ML-r2SCAN+D3 gives amorphous Ge21Sb10S38Te31 (remark: a learned potential made the glass) an estimated gap without tail states of 1.42 eV.

ML-HSE06 gives Ge–As–Se glass (26 at.% Ge, 18 at.% As and 56 at.% Se) (remark: a learned potential made the glass) an estimated gap without tail states of 2.09 eV.

ML-HSE06 gives Si–S glass (9 at.% Si and 91 at.% S) (remark: a learned potential made the glass) an estimated gap without tail states of 3.41 eV.

ML-HSE06 predicts that Ge–Sb–Se–S glass (17 at.% Ge, 22 at.% Sb, 53 at.% Se and 8 at.% S) (remark: a learned potential made the glass) has an estimated gap without tail states of 2.09 eV.

ML-r2SCAN predicts that amorphous Sb59Sr41 oxynitride with 19% N (remark: a learned potential made the glass) has an estimated energy gap including band tails of 2.38 eV.

ML-r2SCAN+D3 predicts that Ga–Ge–Sb–Se glass (12 at.% Ga, 15 at.% Ge, 30 at.% Sb and 43 at.% Se) (remark: a learned potential made the glass) has an estimated gap without tail states of 1.28 eV.

ML-r2SCAN+D3 gives As–Sb–S glass (24 at.% As, 28 at.% Sb and 48 at.% S) (remark: a learned potential made the glass) an estimated gap without tail states of 1.66 eV.

ML-r2SCAN gives Ga-O-N glass (N/(N+O) = 0.29) (remark: a learned potential made the glass) an estimated energy gap including band tails of 2.38 eV.

ML-r2SCAN predicts that SiScOx glass (Si:Sc = 64:36) (remark: a learned potential made the glass) has an estimated energy gap including band tails of 4.31 eV.

ML-r2SCAN gives amorphous Ge52Al43Sr5 oxynitride with 8% N (remark: a learned potential made the glass) an estimated energy gap including band tails of 3.24 eV.

ML-HSE06 predicts that Ge–As–Te–Se glass (21 at.% Ge, 5 at.% As, 45 at.% Te and 29 at.% Se) (remark: a learned potential made the glass) has an estimated gap without tail states of 1.59 eV.

ML-HSE06 gives amorphous Ga31Te54Se15 (remark: a learned potential made the glass) an estimated gap without tail states of 1.57 eV.